Approximate values from a learned model for possibly hypothetical materials:

With ML-r2SCAN, we obtain for tetragonal AuCu₂SnTe₄ [I4̄2m] an ε2^inter(2 eV) of 6.3. With ML-r2SCAN, we obtain for Ag3Zn2Si2 [C2/m] an ε2^inter(2 eV) of 23. Calculations on rhombohedral Pt₃S₂ [R3̄m] with ML-r2SCAN+rVV10 yield an ε2^inter(2 eV) of 18. Calculations on Ge2ZrZn4 [Immm] with ML-r2SCAN yield an ε2^inter(2 eV) of 27. With ML-r2SCAN, we obtain for tetragonal CaGaSr [I4mm] an ε2^inter(2 eV) of 7. Calculations on orthorhombic Co₂Ge₃Pd₃Zr [Amm2] with ML-r2SCAN yield an ε2^inter(2 eV) of 21. With ML-r2SCAN+rVV10, we obtain for tetragonal GeLa₂Se [P4/mmm] an ε2^inter(2 eV) of 8. With ML-r2SCAN, we obtain for BaCaHfZrGa3 [Pmmm] an ε2^inter(2 eV) of 17.